Properties predicted by machine learning (not first-principles results):

When an I41/amd titanium dioxide (112)/Fm-3m strontium sulfide (100) stack is calculated with ML-r2SCAN+rVV10 with HSE06 band edges, the conduction offset (film less substrate) is -2.43 eV.